Estimates for ideal, clean interfaces

- YbPd (110) on top of MnGa (001): ML-r2SCAN+rVV10 interfacial work of separation 2.59 J/m2
- Ta2Si (211) on top of Te (10-10): ML-r2SCAN+rVV10 (remark: this method failed a lab check: work of separation) interfacial work of separation 2.17 J/m2
- YSb (100) on top of YB2 (10-11): ML-r2SCAN+rVV10 interfacial work of separation 1.47 J/m2
- Fe4N (100) on top of ZnGa2O4 (100): ML-r2SCAN+rVV10 (remark: this method failed a lab check: work of separation) interfacial work of separation 3.69 J/m2
- RbTbS2 (10-14) on top of K2Te (110): ML-r2SCAN+rVV10 interfacial work of separation 0.34 J/m2
- TbMg (100) on top of Zr3O (10-11): ML-r2SCAN+rVV10 interfacial work of separation 2.63 J/m2
- HoRh (111) on top of CsCl (110): ML-r2SCAN+rVV10 (remark: this method failed a lab check: work of separation) interfacial work of separation 0.68 J/m2
- P63/mmc Ru(10-11) on F-43m BeSe(100): ML-r2SCAN+rVV10 (remark: this method failed a lab check: work of separation) interfacial work of separation 2.16 J/m2
- Si (111) on top of BeTe (111)B: ML-r2SCAN+rVV10 interfacial work of separation 0.91 J/m2
- Ho (10-10) on top of Ti5Si3 (10-11): ML-r2SCAN+rVV10 interfacial work of separation 3 J/m2
- Cd (0001) on top of AuSn (10-10): ML-r2SCAN+rVV10 interfacial work of separation 1.04 J/m2
- NdCd (110) on top of HgCdTe2 (100) [zincblende (110)]: ML-r2SCAN+rVV10 (remark: this method failed a lab check: work of separation) interfacial work of separation 1.48 J/m2
- F-43m GaAs(110) on Cmce BaB2Se6(001): ML-r2SCAN+rVV10 interfacial work of separation 0.27 J/m2
- CuBS2 (103) on top of Ba4As2O (101): ML-r2SCAN+rVV10 interfacial work of separation 1.19 J/m2
- Na2Te (111) on top of Ba2TiSi2O8 (100): ML-r2SCAN+rVV10 interfacial work of separation 0.56 J/m2
- Pm-3m CsPbF3(100) on R-3c IrF3(10-14): ML-r2SCAN+rVV10 interfacial work of separation 1.3 J/m2
- Sm2O2Te (102) on top of CaZn2P2 (10-11): ML-r2SCAN+rVV10 interfacial work of separation 0.86 J/m2
- Zr3Al3C5 (0001) on top of V (110): ML-r2SCAN+rVV10 interfacial work of separation 3.43 J/m2
- Nb5Si3 (100) on top of Fe2B (001): ML-r2SCAN+rVV10 interfacial work of separation 4.44 J/m2
- Zr(0001) on N-ended Ta2N(0001) (ε-Fe2N structure): ML-r2SCAN+rVV10 (remark: this method has passed no lab check, and failed one on pairs that react) interfacial work of separation 4.64 J/m2
- AlB2 (0001) on top of TiB2 (10-11): ML-r2SCAN+rVV10 interfacial work of separation 3.44 J/m2
- YGe (001) on top of fcc Co (110): ML-r2SCAN+rVV10 interfacial work of separation 2.63 J/m2
- WN (10-10) on top of TiRu (100): ML-r2SCAN+rVV10 interfacial work of separation 4.32 J/m2
- YZn (110) on top of FeNi3 (100): ML-r2SCAN+rVV10 interfacial work of separation 3.61 J/m2